Learned estimates of DFT results:

| Compound | Theory | Remark | Electron barrier from the first layer into the second [eV] |
|---|---|---|---|
| InP1−xSbx (x = 0.875)/Cd0.875Mg0.125S0.1875Te0.8125 grown on In0.125Al0.875Sb(001) | ML-HSE06 with spin–orbit coupling | this method failed a lab check | 0.30 |
| KTaxSb1−xO3 (x = 0.25)/AgTaxNb1−xO3 (x = 0.5) grown on CaHf0.75Ge0.25O3(001) | an ML model of a dielectric-dependent hybrid with spin–orbit coupling | this method failed a lab check | 0.59 |